Estimated by a model fitted to DFT

| Formula | Method | Ideal work of separation [J/m²] |
|---|---|---|
| I41md TaP(103) on Fm-3m CoSi2(110) | surrogate r2SCAN+rVV10 | 2.6 |
| Fm-3m Ni (100) covered by Pm-3m ScPt3 (110) | surrogate r2SCAN+rVV10 | 3.96 |